{"formula": "bilayer PtTe", "xc": "ML-r²SCAN+rVV10", "remark": "this method failed a lab check", "work of separation [J m-2]": 0.712}
{"formula": "bilayer PdNBr", "xc": "ML-r²SCAN+rVV10", "remark": "this method failed a lab check", "work of separation [J m-2]": 0.271}
{"formula": "bilayer VSbTe4", "xc": "ML-r²SCAN+rVV10", "remark": "this method failed a lab check", "work of separation [J m-2]": 0.340}
{"formula": "bilayer Ta2AgF12", "xc": "ML-r²SCAN+rVV10", "remark": "this method failed a lab check", "work of separation [J m-2]": 0.259}
{"formula": "Se bilayer (group 64)", "xc": "ML-r²SCAN+rVV10", "remark": "this method failed a lab check", "work of separation [J m-2]": 0.298}
{"formula": "bilayer V3SeBr7", "xc": "ML-r²SCAN+rVV10", "remark": "this method failed a lab check", "work of separation [J m-2]": 0.225}
{"formula": "bilayer Nb2PdSe6", "xc": "ML-r²SCAN+rVV10", "remark": "this method failed a lab check", "work of separation [J m-2]": 0.355}
{"formula": "bilayer Bi3Te4", "xc": "ML-r²SCAN+rVV10", "remark": "this method failed a lab check", "work of separation [J m-2]": 0.332}
{"formula": "bilayer TaRuS4", "xc": "ML-r²SCAN+rVV10", "remark": "this method failed a lab check", "work of separation [J m-2]": 0.364}
{"formula": "bilayer InSiSe3", "xc": "ML-r²SCAN+rVV10", "remark": "this method failed a lab check", "work of separation [J m-2]": 0.251}
{"formula": "bilayer SiAs2", "xc": "ML-r²SCAN+rVV10", "remark": "this method failed a lab check", "work of separation [J m-2]": 0.291}
{"formula": "bilayer InTe", "xc": "ML-r²SCAN+rVV10", "remark": "this method failed a lab check", "work of separation [J m-2]": 0.229}
{"formula": "bilayer MnCdAsI", "xc": "ML-r²SCAN+rVV10", "remark": "this method failed a lab check", "work of separation [J m-2]": 0.267}
{"formula": "bilayer TaNiTe3", "xc": "ML-r²SCAN+rVV10", "remark": "this method failed a lab check", "work of separation [J m-2]": 0.351}
{"formula": "bilayer Ga2TeS", "xc": "ML-r²SCAN+rVV10", "remark": "this method failed a lab check", "work of separation [J m-2]": 0.240}
{"formula": "bilayer PbSb2S4", "xc": "ML-r²SCAN+rVV10", "remark": "this method failed a lab check", "work of separation [J m-2]": 0.290}
{"formula": "bilayer NbOsS4", "xc": "ML-r²SCAN+rVV10", "remark": "this method failed a lab check", "work of separation [J m-2]": 0.370}
{"formula": "bilayer Fe2Bi2O5", "xc": "ML-r²SCAN+rVV10", "remark": "this method failed a lab check", "work of separation [J m-2]": 0.398}
{"formula": "bilayer SnPSe3", "xc": "ML-r²SCAN+rVV10", "remark": "this method failed a lab check", "work of separation [J m-2]": 0.260}
{"formula": "bilayer TiTeS", "xc": "ML-r²SCAN+rVV10", "remark": "this method failed a lab check", "work of separation [J m-2]": 0.319}
{"formula": "bilayer V3SeI7", "xc": "ML-r²SCAN+rVV10", "remark": "this method failed a lab check", "work of separation [J m-2]": 0.234}
{"formula": "bilayer NbMoS4", "xc": "ML-r²SCAN+rVV10", "remark": "this method failed a lab check", "work of separation [J m-2]": 0.379}
{"formula": "bilayer NbCoTe2", "xc": "ML-r²SCAN+rVV10", "remark": "this method failed a lab check", "work of separation [J m-2]": 0.372}
{"formula": "bilayer Ti2PTe2", "xc": "ML-r²SCAN+rVV10", "remark": "this method failed a lab check", "work of separation [J m-2]": 0.371}
{"formula": "bilayer MnBi2Te4", "xc": "ML-r²SCAN+rVV10", "remark": "this method failed a lab check", "work of separation [J m-2]": 0.301}
{"formula": "bilayer YCI", "xc": "ML-r²SCAN+rVV10", "remark": "this method failed a lab check", "work of separation [J m-2]": 0.238}
{"formula": "bilayer CaAsS3", "xc": "ML-r²SCAN+rVV10", "remark": "this method failed a lab check", "work of separation [J m-2]": 0.226}
{"formula": "bilayer TaOsSe4", "xc": "ML-r²SCAN+rVV10", "remark": "this method failed a lab check", "work of separation [J m-2]": 0.356}
{"formula": "bilayer SrThI6", "xc": "ML-r²SCAN+rVV10", "remark": "this method failed a lab check", "work of separation [J m-2]": 0.266}
{"formula": "bilayer SbAg2S4", "xc": "ML-r²SCAN+rVV10", "remark": "this method failed a lab check", "work of separation [J m-2]": 0.361}
{"formula": "bilayer HfTeS", "xc": "ML-r²SCAN+rVV10", "remark": "this method failed a lab check", "work of separation [J m-2]": 0.278}
{"formula": "bilayer WTe2", "xc": "ML-r²SCAN+rVV10", "remark": "this method failed a lab check", "work of separation [J m-2]": 0.341}